Machine-learning estimates, not calculations

compound  symmetry  case  method  remark  result
bixbyite In2O3  -  In occupying one O site directly beside one Zr atom in place of a host In atom  ML-predicted HSE06  -  binding energy (attraction positive) for In_O(+1) + Zr_In(+1) → In_O–Zr_In(+2) -0.05 eV
4H-SiC  -  Cl_C-Ga_C pair  surrogate HSE06  shallow levels aren't counted  distance of the 0/-1 level below the conduction band 0.24 eV
HfZrO4  Pc  S_O-V_Zr pair, an ordered alloy  surrogate HSE06  shallow levels aren't counted  location of ε(0/-2) above the valence band edge 2.68 eV
tetragonal SnO  -  Ag_Sn-Mg_Sn pair  ML-HSE06  shallow levels aren't counted  transition level above valence band (+1/0) 0.08 eV